Learned estimates of DFT results for materials that may not exist

Calculations on amorphous Ta12.1Bi8.9Ti7.5Zr4.3O67.2 with ML-r2SCAN+rVV10 (remark: a learned potential made the glass) yield a ΔE_form of -2.8 eV/atom.
Calculations on amorphous In55Ga34As11 oxide with ML-r2SCAN+rVV10 (remark: a learned potential made the glass) yield a ΔE_form of -1.9 eV/atom.
Calculations on amorphous Mo52Co40Hf8 with ML-DFT-r2SCAN (remark: a learned potential made the glass) yield a ΔE_form of 0.2 eV/atom.
Calculations on amorphous phosphorus-tellurium-selenium (5 at.% P, 23 at.% Te and 72 at.% Se) with ML-r2SCAN+rVV10 (remark: a learned potential made the glass) yield a ΔE_form of 0.1 eV/atom.
Calculations on amorphous titanium-silicon-boron (77 at.% Ti, 9 at.% Si and 14 at.% B) with ML-DFT-r2SCAN (remark: a learned potential made the glass) yield a ΔE_form of -0.2 eV/atom.
With ML-DFT-r2SCAN, we obtain for amorphous cobalt-nickel-hafnium-silicon (76 at.% Co, 13 at.% Ni, 7 at.% Hf and 4 at.% Si) (remark: a learned potential made the glass) a ΔE_form of 0.0 eV/atom.
With ML-r2SCAN+rVV10, we obtain for amorphous scandium-indium-germanium (28 at.% Sc, 15 at.% In and 57 at.% Ge) (remark: a learned potential made the glass) a ΔE_form of -0.3 eV/atom.
Calculations on amorphous Al55Ca40Hf5 oxide with ML-r2SCAN+rVV10 (remark: a learned potential made the glass) yield a ΔE_form of -3.3 eV/atom.
With ML-r2SCAN+rVV10, we obtain for amorphous As19Ga24Sb8Se49 (remark: a learned potential made the glass) a ΔE_form of -0.3 eV/atom.
Calculations on amorphous germanium-arsenic-tellurium-selenium (22 at.% Ge, 4 at.% As, 20 at.% Te and 54 at.% Se) with ML-r2SCAN+rVV10 (remark: a learned potential made the glass) yield a ΔE_form of -0.1 eV/atom.
With ML-r2SCAN+rVV10, we obtain for amorphous Si34.2Ca3.2B2.4O30.1N30.1 (remark: a learned potential made the glass) a ΔE_form of -1.9 eV/atom.
With ML-r2SCAN+rVV10, we obtain for amorphous Si31.8Al10.6O13.8N43.8 (remark: a learned potential made the glass) a ΔE_form of -1.5 eV/atom.
Calculations on amorphous P12.4La10Hf8Al3O66.6 with ML-r2SCAN+rVV10 (remark: a learned potential made the glass) yield a ΔE_form of -3.3 eV/atom.
With ML-DFT-r2SCAN, we obtain for amorphous magnesium-cobalt-boron-phosphorus (25 at.% Mg, 17 at.% Co, 30 at.% B and 28 at.% P) (remark: a learned potential made the glass) a ΔE_form of -0.2 eV/atom.
With ML-r2SCAN+rVV10, we obtain for amorphous aluminum-tellurium-selenium (21 at.% Al, 64 at.% Te and 15 at.% Se) (remark: a learned potential made the glass) a ΔE_form of -0.2 eV/atom.
With ML-r2SCAN+rVV10, we obtain for amorphous Al35.1Hf7.2O39.3N18.5 (remark: a learned potential made the glass) a ΔE_form of -2.6 eV/atom.
With ML-r2SCAN+rVV10, we obtain for amorphous W11.2In10Sn10O68.8 (remark: a learned potential made the glass) a ΔE_form of -2.0 eV/atom.
Calculations on amorphous Zn23.2Sn15.8Ga2.5O58.5 with ML-r2SCAN+rVV10 (remark: a learned potential made the glass) yield a ΔE_form of -1.7 eV/atom.
Calculations on amorphous In21.2Zn16.5Hf4.7O57.6 with ML-r2SCAN+rVV10 (remark: a learned potential made the glass) yield a ΔE_form of -2.0 eV/atom.
With ML-DFT-r2SCAN, we obtain for amorphous iron-hafnium-silicon (50 at.% Fe, 28 at.% Hf and 22 at.% Si) (remark: a learned potential made the glass) a ΔE_form of -0.2 eV/atom.
With ML-DFT-r2SCAN, we obtain for amorphous molybdenum-nickel-boron (56 at.% Mo, 18 at.% Ni and 26 at.% B) (remark: a learned potential made the glass) a ΔE_form of 0.0 eV/atom.
With ML-r2SCAN+rVV10, we obtain for amorphous Sr59Na24B17 oxide (remark: a learned potential made the glass) a ΔE_form of -2.7 eV/atom.
Calculations on amorphous magnesium-zinc-antimony-sulfur (17 at.% Mg, 13 at.% Zn, 51 at.% Sb and 19 at.% S) with ML-r2SCAN+rVV10 (remark: a learned potential made the glass) yield a ΔE_form of -0.4 eV/atom.
Calculations on amorphous Ge23Sc12.4O64.6 with ML-r2SCAN+rVV10 (remark: a learned potential made the glass) yield a ΔE_form of -2.4 eV/atom.
Calculations on amorphous La89Cu11 at 2.246 g/cm³ with ML-r2SCAN+rVV10 (remark: a learned potential made the glass) yield a ΔE_form of 0.1 eV/atom.
With ML-r2SCAN+rVV10, we obtain for amorphous Hf36Zr26La24Al14 oxide (remark: a learned potential made the glass) a ΔE_form of -3.7 eV/atom.
With ML-r2SCAN+rVV10, we obtain for amorphous Si14.1Ca13.7Mg8.3B5.4O58.4 (remark: a learned potential made the glass) a ΔE_form of -3.1 eV/atom.
Calculations on amorphous Ta-doped Y2O3 (4 cation % Ta) with ML-r2SCAN+rVV10 (remark: a learned potential made the glass) yield a ΔE_form of -3.8 eV/atom.
Calculations on amorphous silicon-nitrogen-oxygen-hydrogen (63 at.% Si, 16 at.% N, 3 at.% O and 18 at.% H, mass density 2.303 g cm⁻³) with ML-r2SCAN+rVV10 (remark: a learned potential made the glass) yield a ΔE_form of -0.2 eV/atom.
With ML-r2SCAN+rVV10, we obtain for amorphous Si67Nb33 oxynitride with 38% N (remark: a learned potential made the glass) a ΔE_form of -2.1 eV/atom.
With ML-r2SCAN+rVV10, we obtain for amorphous Sn65Mg20B15 oxide (remark: a learned potential made the glass) a ΔE_form of -2.0 eV/atom.
With ML-r2SCAN+rVV10, we obtain for amorphous Y-doped Ta2O5 (7 cation % Y) (remark: a learned potential made the glass) a ΔE_form of -3.1 eV/atom.